- Ag2NiSi8Zr5 (#75): ML-r2SCAN meta-GGA R at λ = 650 nm 52.7 %
- La8ZrSc4Ti3P16 (Imm2): ML-r2SCAN meta-GGA R at λ = 650 nm 38.7 %
- AgGe2LaZn (#2): ML-r2SCAN meta-GGA R at λ = 650 nm 52.3 %
- B6Be2Ga (#191): ML-r2SCAN meta-GGA R at λ = 650 nm 57.9 %
- MoTiIr2 (Fm-3m): ML-r2SCAN meta-GGA R at λ = 650 nm 57.1 %
- Ag3RhSb2 (#72): ML-r2SCAN meta-GGA R at λ = 650 nm 52.6 %
- La2P4Pt3Zn (#115): ML-r2SCAN meta-GGA R at λ = 650 nm 43.6 %
- AgAuDy2Ge2 (#156): ML-r2SCAN meta-GGA R at λ = 650 nm 59.3 %